Estimates, from a fitted model

Columns: ML-estimated energy gap [eV]; ML-estimated Debye temperature θ_D [K]; ML-estimated coefficient of thermal conductivity [W/(m K)]; ML-estimated coefficient of linear thermal expansion [10⁻⁶/K]; ML-estimated shear modulus [GPa]
ordered GaGe<sub>0.5</sub>Sn<sub>0.5</sub>O<sub>3</sub> | 3.38 370 3.26 6.4 38.7
Tb<sub>2.82</sub>Sc<sub>0.18</sub>Mg<sub>0.5</sub>SiS<sub>7</sub> | 2.55 310 1.04 10.7 33.9
FeNb<sub>4</sub>MnO<sub>12</sub> | 1.78 500 2.19 5.9 68
PbTi<sub>2</sub>BaO<sub>5</sub>F<sub>2</sub> | 3.26 350 1.27 10.4 48.9
In<sub>0.4</sub>Ga<sub>0.6</sub>As<sub>0.5</sub>P<sub>0.5</sub> | 1.56 320 7.6 6.1 40.0
In0.53Ga0.37Al0.1As0.97Sb0.03 | 0.89 280 4.51 6.0 34.3
Ho<sub>0.02</sub>In<sub>0.98</sub>F<sub>3</sub> | 6.66 260 4.29 32.8 19.5
MgCl<sub>1.85</sub>Br<sub>0.15</sub> | 7.28 280 2.81 25.6 13.3
Ga<sub>2</sub>KOCl<sub>5</sub> | 5.39 190 0.93 24.7 8.2
Bi<sub>3</sub>Sb<sub>0.9</sub>Gd<sub>0.1</sub>O<sub>7</sub> | 2.88 280 1.07 10.9 41.5
Sr<sub>2</sub>Ni<sub>0.3</sub>Zn<sub>0.7</sub>TeO<sub>6</sub> | 3.97 390 1.91 11.8 49.4
Rb<sub>2</sub>PtBr<sub>6</sub>O<sub>18</sub> | 2.73 210 1.22 40.3 12.6
Ca<sub>9</sub>C<sub>3</sub>N<sub>2</sub> | 1.10 380 3.01 13.2 28.1
Si<sub>0.046</sub>Ge<sub>0.945</sub>Sn<sub>0.0067</sub>In<sub>0.0022</sub> | 0.71 360 10.5 6.6 46.9
Zr<sub>0.97</sub>Co<sub>0.03</sub>S<sub>2</sub> | 1.80 270 7.1 13.4 25.6
Fe2InO4Br | 1.85 350 5.6 9.6 40.5